These calculated values have been blurred a little, so none is exact.

We report the approximate r²SCAN energy for P-site substitution in the InP interior with respect to the main interfacial site for Sb in place of As or P at the interface of In0.5Al0.5As on InP(001) (1.43×10¹⁴ per cm²) as about 0.02 eV.
With approximate r²SCAN, the energy of an interstitial in bulk Si0.25Ge0.75 relative to the main interface site for sulfur replacing germanium or silicon at the interface between the Ge layer and the Si0.25Ge0.75(001) substrate (1.59×10¹⁴ atoms/cm²) (remark: the alloy is an ordered stand-in) is about -0.08 eV.
For reference, the approximate r²SCAN energy on the substitutional site in the interior of Ge relative to the main interface site for magnesium occupying Ge or Si lattice sites at the interface of germanium on (111)-oriented silicon (1.95×10¹⁴ atoms/cm²) is about -0.09 eV.
Approximate r²SCAN | Te substituting for P at the In0.5Al0.5P/In0.5Ga0.5P(001) heterointerface (1.55×10¹⁴ atoms/cm²) | energy for P-site substitution in the In0.5Al0.5P interior with respect to the main interfacial site | 0.1 eV
The approximate HSE06 data give the solute energy relative to the main interface site (substituted for P, second atomic layer on the In0.5Ga0.5P side) for substitutional Se on the As or P site at the In0.5Ga0.5P/GaAs(001) heterointerface (1.56×10¹⁴ atoms/cm²) as 0.04 eV.
If you need the ΔE vs. main interface site (Ge site, atomic layer 1 of Ge) for tin occupying Ge or Si lattice sites at the interface of germanium on (110)-oriented silicon (1.59×10¹⁴ atoms/cm²), approximate r²SCAN gives 0.0 eV.
The approximate r²SCAN data give the energy change on moving the impurity from the main interface site to a substitutional site in the third atomic layer of Ge for substitutional Al on Ge or Si sites at the Si0.5Ge0.5/Ge(001) interface (1.55×10¹⁴ atoms/cm²) (remark: the alloy is an ordered stand-in) as about 0.03 eV.
In the approximate HSE06 description of Cu as an interstitial at the interface of GaAs on Ge(110) (1.46×10¹⁴ per cm²) (remark: another sort of site lies lower), the E_rel of an interstitial in bulk Ge vs. the main interface site is about -0.01 eV.
Going by approximate HSE06, the energy for Si-site substitution in the Si0.75Ge0.25 interior with respect to the main interfacial site for boron occupying germanium or silicon sites at the interface of silicon grown on (001)-oriented Si0.75Ge0.25 (1.66×10¹⁴ atoms/cm²) (remark: the alloy is an ordered stand-in) should be -0.01 eV.
Estimated energy for N-site substitution in the GaN interior with respect to the main interfacial site for Se substituting for N at the AlN/GaN(0001) heterointerface (2.85×10¹⁴ atoms/cm²) (approximate r²SCAN): about 0.01 eV.
Note on an interfacial S_Ge or S_Si defect in the Si0.5Ge0.5/Si(001) heterostructure (1.69×10¹⁴ atoms/cm²) (remark: the alloy is an ordered stand-in): energy for Si-site substitution in the Si0.5Ge0.5 interior with respect to the main interfacial site with approximate r²SCAN is about 0.1 eV.
Checked the approximate r²SCAN energy on the substitutional site in the interior of Si relative to the main interface site for tin occupying Ge or Si lattice sites at the interface of germanium on (110)-oriented silicon (1.59×10¹⁴ atoms/cm²) and got 0.01 eV.
The approximate r²SCAN functional places the energy for Al-site substitution in the Al0.25Ga0.75N interior with respect to the main interfacial site for substitutional Mg on the Al or Ga site at the Al0.25Ga0.75N/GaN(0001) heterointerface (2.85×10¹⁴ atoms/cm²) at about 0.07 eV.
For a system consisting of substitutional Cd on the Ga or In site at the In0.25Ga0.75N/GaN(0001) heterointerface (2.85×10¹⁴ atoms/cm²) (remark: a nearly equal site gives another shift), the approximate HSE06 solute energy relative to the main interface site (substituted for In, second atomic layer on the In0.25Ga0.75N side) is 0.04 eV.
This section concerns Cu in an interfacial interstitial site of the Ge-on-Si0.25Ge0.75(001) heterostructure (1.59×10¹⁴ atoms/cm²) (remark: another sort of site lies lower; the alloy is an ordered stand-in), whose ΔE vs. main interface site (Ge site, atomic layer 1 of Ge) in approximate r²SCAN is -0.44 eV.
The energy of an interstitial in bulk GaP relative to the main interface site that approximate r²SCAN assigns to the chlorine interstitial defect at the interface formed by GaP on the (001) face of silicon (1.69×10¹⁴ atoms/cm²) is 0.7 eV.
[approximate HSE06] The energy of an interstitial at the interface relative to the main interface site for the chlorine interstitial at the interface between In0.5Al0.5P and the In0.5Ga0.5P(001) substrate (1.55×10¹⁴ atoms/cm²) is 0.02 eV.
Our approximate HSE06 estimate of the E_rel of an interstitial in bulk Ge vs. the main interface site for F as an interstitial at the interface of Ge on Si(001) (1.69×10¹⁴ per cm²) is 0.1 eV.
